Machine-learning estimates, not calculations

Formula  Theory  Remark  Work of separation [J/m²]
ScNi2(111) (Fd-3m)/Tc(10-11) (P63/mmc) interface  surrogate r2SCAN+rVV10  -  4.76
Fm-3m Fe3Al(100) on P42/mnm RuO2(110)  surrogate r2SCAN+rVV10  -  4.3
Pt(110) (Fm-3m)/Na2PtO2(010) (Immm) interface  surrogate r2SCAN+rVV10  this method failed a lab check: work of separation  1.68
Pnma PtSi(100) on R32 Ni3Se2(01-12)  surrogate r2SCAN+rVV10  -  2.02
Re(10-10) (P63/mmc)/Sc2Te3(001) (Fddd) interface  surrogate r2SCAN+rVV10  this method failed a lab check: work of separation  1.49
Pd7Se2(100) (P21/c)/HfB12(111) (Fm-3m) interface  surrogate r2SCAN+rVV10  -  3.6
V5Si3(100) (I4/mcm)/ErAs(100) (Fm-3m) interface  surrogate r2SCAN+rVV10  -  2.42
Ni2Ge(100) (Pnma)/LaSeF(10-10) (P63/mmc) interface  surrogate r2SCAN+rVV10  this method failed a lab check: work of separation  0.48
V3S(110) (I-42m)/YPt2(110) (Fd-3m) interface  surrogate r2SCAN+rVV10  -  3.04
TiC(100) (Fm-3m)/Rh(111) (Fm-3m) interface  surrogate r2SCAN+rVV10  -  3.57
I4/m Nb5Se4(110) on P21/c XeF3(10-1)  surrogate r2SCAN+rVV10  this method failed a lab check: work of separation  2.99
P63/mmc Er(10-10) on Cmcm ScGe(001)  surrogate r2SCAN+rVV10  -  2.34
Ca(001) on Mo2C(111) (ζ-Fe2N structure)  surrogate r2SCAN+rVV10  this method has passed no lab check, and failed one on pairs that react  2.25
Nb3S4(10-10) (P63/m)/ErSb(100) (Fm-3m) interface  surrogate r2SCAN+rVV10  -  1.25
Fd-3m LaNi2(111) on P6/mmm ThIr5(11-21)  surrogate r2SCAN+rVV10  -  3.54
NbN(100) (Fm-3m)/Ni2B(101) (I4/mcm) interface  surrogate r2SCAN+rVV10  -  3.23